Estimates for ideal, clean interfaces

ML-predicted r²SCAN+rVV10 run on Cmcm zirconium disilicide (001) grown on Fm-3m silver(111) finished: ideal work of separation = 2 J m⁻²
ML-predicted r²SCAN+rVV10 run on C2/c Cu6Sn5(001) grown on I4/mmm Sr2ZnN2(001) (remark: this method failed a lab check: work of separation) finished: ideal work of separation = 1 J m⁻²
ML-predicted r²SCAN+rVV10 run on P2_1/m hafnium tritelluride (001) grown on Cmcm CaTi2O4(010) finished: ideal work of separation = 1.36 J m⁻²
ML-predicted r²SCAN+rVV10 run on C2/m gallium oxide (100) grown on P4_2/mnm germanium dioxide (110) finished: ideal work of separation = 0.66 J m⁻²
ML-predicted r²SCAN+rVV10 run on P4_2/mnm tantalum dioxide (100) grown on Pnma Ir3Si4(100) finished: ideal work of separation = 1.62 J m⁻²
ML-predicted r²SCAN+rVV10 run on Pm-3m BaNbO3(100) grown on Cmcm YGe3(001) finished: ideal work of separation = 1.58 J m⁻²
ML-predicted r²SCAN+rVV10 run on I4_1md niobium arsenide (103) grown on Pm-3m Sr3BiN(100) (remark: this method failed a lab check: work of separation) finished: ideal work of separation = 1.3 J m⁻²
ML-predicted r²SCAN+rVV10 run on P4mm PbTiO3(100) on Fm-3m Li2Se(110) finished: ideal work of separation = 1.01 J m⁻²
ML-predicted r²SCAN+rVV10 run on gallium(010)/hafnium germanate (112) interface (remark: this method failed a lab check: a work of adhesion's change between two substrates) finished: ideal work of separation = 1.37 J m⁻²
ML-predicted r²SCAN+rVV10 run on Pbcn divanadium carbide (111) grown on Pm-3m PrCd(100) finished: ideal work of separation = 3.23 J m⁻²
ML-predicted r²SCAN+rVV10 run on P63/mmc Os(0001) on R-3c RhF3(01-12) (remark: this method failed a lab check: work of separation) finished: ideal work of separation = 1.89 J m⁻²
ML-predicted r²SCAN+rVV10 run on Fm-3m iridium(111) grown on R-3m barium hexafluoronickelate(IV) (11-20) (remark: this method failed a lab check: work of separation) finished: ideal work of separation = 1.38 J m⁻²
ML-predicted r²SCAN+rVV10 run on Cmcm Hf3AlN(010) on I41/amd HfSiO4(101) (remark: this method failed a lab check: work of separation) finished: ideal work of separation = 2.11 J m⁻²
ML-predicted r²SCAN+rVV10 run on I41/amd YSi2(101) on Fm-3m HoS(100) finished: ideal work of separation = 1.44 J m⁻²
ML-predicted r²SCAN+rVV10 run on C2/c Y2MoO6(010) grown on R-3m NaRhO2(0001) finished: ideal work of separation = 1.08 J m⁻²
ML-predicted r²SCAN+rVV10 run on P6/mmm YCo5(11-21) grown on Pm-3m YbIn(111) finished: ideal work of separation = 2.85 J m⁻²
ML-predicted r²SCAN+rVV10 run on I41md NbAs(001) on Pm-3m ErMg(110) finished: ideal work of separation = 3.27 J m⁻²
ML-predicted r²SCAN+rVV10 run on CuAu(101) on WSi2(001) (molybdenum disilicide structure) (remark: this method has passed no lab check, and failed one on pairs that react) finished: ideal work of separation = 2.78 J m⁻²
ML-predicted r²SCAN+rVV10 run on Cmcm scandium monosilicide (010) grown on P-6m2 tantalum nitride (11-20) finished: ideal work of separation = 2.81 J m⁻²
ML-predicted r²SCAN+rVV10 run on Pm-3m HoTl(110) grown on I-42d copper gallium sulfide (103) (remark: this method failed a lab check: work of separation) finished: ideal work of separation = 2.02 J m⁻²
ML-predicted r²SCAN+rVV10 run on P4/mcc niobium tetratelluride (100) grown on Pnma IrGe(001) finished: ideal work of separation = 1.04 J m⁻²
ML-predicted r²SCAN+rVV10 run on Fm-3m gadolinium antimonide (100) grown on Pm-3n V3Ge(100) finished: ideal work of separation = 2.38 J m⁻²
ML-predicted r²SCAN+rVV10 run on P4_2/mnm iron(II) fluoride (101) grown on P-3m1 SrMg2N2(10-11) finished: ideal work of separation = 1.39 J m⁻²
ML-predicted r²SCAN+rVV10 run on P6_322 nickel nitride (0001) grown on Fm-3m magnesium stannide (111) (remark: this method failed a lab check: work of separation) finished: ideal work of separation = 2.72 J m⁻²
ML-predicted r²SCAN+rVV10 run on Im-3m sodium(100) grown on I4/mmm potassium uranate (001) (remark: this method failed a lab check: work of separation) finished: ideal work of separation = 0.51 J m⁻²
ML-predicted r²SCAN+rVV10 run on Cu(111) on HfSi(210) (FeB structure) (remark: this method has passed no lab check, and failed one on pairs that react) finished: ideal work of separation = 2.98 J m⁻²
ML-predicted r²SCAN+rVV10 run on R-3m NaRhO2(10-14) grown on P2_13 iron monosilicide (100) finished: ideal work of separation = 2.76 J m⁻²
ML-predicted r²SCAN+rVV10 run on P-3m1 SrMg2Bi2(0001) grown on Pm-3m barium zirconate (110) finished: ideal work of separation = 1.02 J m⁻²
ML-predicted r²SCAN+rVV10 run on Cmcm CaAg(010) grown on Fm-3m titanium carbide (100) finished: ideal work of separation = 1.64 J m⁻²
ML-predicted r²SCAN+rVV10 run on Fm-3m lanthanum monotelluride (100) grown on P4/nmm lanthanum fluorosulfide (001) (remark: this method failed a lab check: work of separation) finished: ideal work of separation = 0.68 J m⁻²
ML-predicted r²SCAN+rVV10 run on Fm-3m magnesium selenide (100) grown on R-3m NaHoS2(10-14) finished: ideal work of separation = 1 J m⁻²
ML-predicted r²SCAN+rVV10 run on P6_3/mmc carbon(0001) grown on P6_3/mmc rhenium(0001) finished: ideal work of separation = 0.73 J m⁻²